Properties predicted by machine learning for possibly hypothetical materials:

| compound | space group | case | method | remark | result |
|---|---|---|---|---|---|
| Cs2CuO5V | P2_1/m | - | ML-r2SCAN+U and HSE06 | - | static dielectric constant 7.6 |
| Al2SiO5(001)/Bi(0001) interface | - | - | ML-r2SCAN+rVV10 | this method failed a lab check | work of separation 0.37 J/m² |
| BiGaIr2S6 | P2_1/m | antisite Ir on the Ga sublattice (IrGa), in the growth that favours it most | ML-r2SCAN with HSE06 band edges | further charges may be stable | formation energy with Fermi level in mid gap 1.86 eV |
| AlCOSc | P6_3mc | F dopant on an O site (FO) | ML-HSE | further charges may be stable | transition level above valence band (+1/0) 2.13 eV |
| SrZrO3/K0.5Na0.5SbO3 interface (substrate: Ca0.5Pb0.5Zr0.25Ge0.75O3(001)) | - | - | an ML model of a dielectric-dependent hybrid with spin–orbit coupling | this method failed a lab check | electron barrier from the first layer into the second -3.66 eV |
| copper containing dissolved antimony at 750 kelvin | - | - | ML-r²SCAN | - | free energy of segregation to grain boundaries -0.71 eV |
| NbN(110)/Ca(001) interface | - | - | ML-r2SCAN+rVV10 | this method failed a lab check | work of separation 2.40 J/m² |
| ordered SrTe0.75S0.25 | P6_3mc | - | ML-HSE | - | electronic permittivity 4.59 |